Rough figures, taken from calculations and perturbed at random

[approximate HSE06] cubic yttrium sesquioxide [Ia-3], nearest-neighbor V_O–Si_Y pair (remark: some electrons of Si_Y(-2) may be the host's own): binding energy (positive if they attract) (Fermi level at the conduction band's bottom) = 1.67 eV
[approximate HSE06] rhombohedral LaAlO3 [R-3c], Mg on Al's site next to Sr on La's site: binding energy (positive if they attract) (between neutral defects) = 0.08 eV
[approximate HSE06] monoclinic gallium sesquioxide, nearest-neighbor Hf_Ga–Cl_O pair (remark: the host may rearrange around Cl_O–Hf_Ga(0); at or just beyond a band edge in HSE06): transition level above valence band (+2/0) = 4.87 eV
[approximate HSE06] wurtzite zinc monoxide, Pd hopping between interstitial positions, net charge 0: migration barrier (in all three dimensions) = 0.78 eV
[approximate HSE06] zinc-blende GaAs [F-43m], Cu on Ga's site next to In on Ga's site: binding energy (positive if they attract) (Cu_Ga(-2) + In_Ga(0) → Cu_Ga–In_Ga(-2)) = -0.33 eV
[approximate HSE06] diamond cubic Si [Fd-3m], Bi on Si's site next to S on Si's site: binding energy (positive if they attract) (between neutral defects) = 0.99 eV
[approximate HSE06] 4H-SiC [P63mc], Cl on C's site next to Si on C's site: binding energy (positive if they attract) (Cl_C(+2) + Si_C(0) → Cl_C–Si_C(+2)) = 0.14 eV
[approximate r²SCAN] θ-aluminum(III) oxide, F hopping between interstitial positions, singly negative: migration barrier (along [0 1 0]) = 1.14 eV